Surrogate-model predictions

We ran ML-HSE06 on a complex of Cl on the C sublattice and substitutional F on the C site at nearest-neighbour separation in 4H-SiC (remark: shallow levels aren't counted) and found that its thermodynamic +1/0 level above the valence band is 2.46 eV.

We ran surrogate HSE06 on a La-on-Hf substitution next to the vanadium interstitial in monoclinic hafnium oxide and found that its binding energy (isolated defects minus complex) for La_Hf^1- + vanadium_i^3+ → (La_Hf-vanadium_i)^2+ is 0.97 eV.